Estimates, from a fitted model

For each compound: ML-estimated elastic constant C11 [GPa]; ML-estimated melting point [K]
Yb0.8Er0.2PS4 | 71 1261
PdY | 126 1695
NiV3 | 328 1689
KNi0.9Co0.1Br3 | 34.5 864
Cu2HoB2C | 273 1729
Co0.96In0.04 | 250 1576
Ta0.64W0.36 | 346 3176
cubic Cd2Ge [Fm-3m] | 90 719
Mg3B2Si3O12 | 281 1740
Ti0.4Ni1.6 | 279 1587
Ba3Co0.75Zn0.25Sb2O9 | 173 1824
TmCoNi2O2 | 246 1566
In2Gd6N3 | 167 1918
Ir0.98Ru0.02O2 | 370 1825
Ga2Co3Ru | 276 1425
LaMnBPt3 | 233 1764